ML-r²SCAN+rVV10 gives monoclinic MoO$_{2}$(10$\bar{1}$) on a cubic BAs(100) substrate (remark: this method failed a lab check) an ideal work of separation of 1.92 J/m2. ML-r²SCAN gives non-crystalline Y$_{33.1}$Hf$_{10.5}$O$_{28.2}$N$_{28.2}$ (remark: a learned potential made the glass) a zero-frequency dielectric constant of 21.5.